# Properties predicted by machine learning for real and hypothetical materials (not simulated directly)

Hg2Ta2O7 (space group P21)
functional: an ML model of an optimally tuned hybrid with spin-orbit coupling
predicted E_gap: 3.30 eV